Q: What does ML-r²SCAN+rVV10 with HSE06 band edges give for Fe(110)/baddeleyite-structured HfO2(−111)?
A: The electron Schottky barrier is 1.89 eV.

Q: What does ML-r²SCAN+rVV10 with HSE06 band edges give for Zn(0001)/Sr-terminated SrHfO3(101)?
A: The electron Schottky barrier is 2.38 eV.

Task: estimate the ML-r²SCAN+rVV10 with HSE06 band edges result for Mo(110)/MgWO4(−111).
Answer: electron Schottky barrier 0.79 eV

Q: What does ML-r²SCAN+rVV10 with HSE06 band edges give for Bi(0001) on BaF2(111) (fluorite structure)?
A: The electron Schottky barrier is 3.86 eV.

Task: estimate the ML-r²SCAN+rVV10 with HSE06 band edges result for NiAl(110)/MgTiO3(10−14).
Answer: electron Schottky barrier 1.00 eV

Task: estimate the ML-r²SCAN+rVV10 with HSE06 band edges result for Pt(001) on ZnTiO3(0001) (ilmenite structure).
Answer: electron Schottky barrier 2.58 eV

Task: estimate the ML-r²SCAN+rVV10 with HSE06 band edges result for Cu(001) on Y2O3(110) (bixbyite structure).
Answer: electron Schottky barrier 2.30 eV

Q: What does ML-r²SCAN+rVV10 with HSE06 band edges give for Pt3Sn(111)/NaTaO3(120)?
A: The electron Schottky barrier is 0.64 eV.

Q: What does ML-r²SCAN+rVV10 with HSE06 band edges give for NiAl(110)/BaO(110)?
A: The electron Schottky barrier is 0.31 eV.

Q: What does ML-r²SCAN+rVV10 with HSE06 band edges give for Pt3Sn(111)/YF3(111)?
A: The electron Schottky barrier is 4.79 eV.

Task: estimate the ML-r²SCAN+rVV10 with HSE06 band edges result for Zr(0001) on LiCl(110) (rock salt structure).
Answer: electron Schottky barrier 2.63 eV

Task: estimate the ML-r²SCAN+rVV10 with HSE06 band edges result for Pb(111)/diamond-structured C(110).
Answer: electron Schottky barrier 4.11 eV